Approximate values from a learned model for known or invented materials (not first-principles results).

| crystal | functional | remark | electron barrier from the first layer into the second [eV] |
|---|---|---|---|
| Ca$_{0.5}$Pb$_{0.5}$Zr$_{0.5}$Hf$_{0.5}$O$_3$–AgTaO$_3$ heterointerface, (001) orientation, at the in-plane lattice constant of KTaO$_3$ | an ML model of a dielectric-dependent hybrid+SOC | this method failed a lab check | -1.72 |
| β-Al0.5In0.5GaO3/β-Al0.5Ga1.5O3 on β-In0.25Ga1.75O3(010) | an ML model of a dielectric-dependent hybrid+SOC | this method failed a lab check | 0.48 |